# ML estimates for possibly hypothetical materials

When the cubic Sc2Ta3Be(110) surface (P4332) is calculated with ML-r2SCAN, the surface energy is 1.9 J/m2.

We ran ML-r2SCAN on the tetragonal YTiN2(100) surface (P4/mmm) and found that its surface energy is 1.3 J/m2.